Compound & Symmetry & Case & Theory & Remark & Result \\
\hline
AsK$_{3}$O$_{8}$V$_{2}$ & P1 & (1 0 -1) facet, from the bulk band edges & ML-r2SCAN meta-GGA & - & ionization energy 5.51 eV \\
B$_{3}$LaMgO$_{7}$ & Pc & temperature: 300 & ML-r2SCAN meta-GGA & - & mean lattice thermal conductivity with one isotope of each element at 300 K by the Boltzmann equation in r2SCAN 6.9 W/(m K) \\
KNa$_{4}$O$_{5}$Ta & P-1 & Cl at the O position (ClO) & ML-HSE06 hybrid DFT & further charges may be stable & transition level above valence band (+1/0) 4.15 eV \\
Ag$_{2}$O$_{3}$Ti & C2/c & - & ML-HSE06 hybrid DFT & - & predicted band gap 2.68 eV \\
a-Nb$_{0.58}$B$_{0.42}$O$_{2.08}$ & - & - & ML-r2SCAN+rVV10 & a learned potential made the glass & Young's modulus 56 GPa \\
La(001) on SrF2(111) (fluorite structure) & - & - & ML-r2SCAN+rVV10 with HSE06 band edges & - & electron barrier 1.57 eV \\
B$_{4}$Ba$_{2}$Rh$_{5}$ & Fmmm & - & ML-r2SCAN meta-GGA & - & bulk modulus 149 GPa \\
Hf$_{3}$N$_{4}$TaTh & R3m & - & ML-DFT (PBEsol) & - & shear modulus 138 GPa \\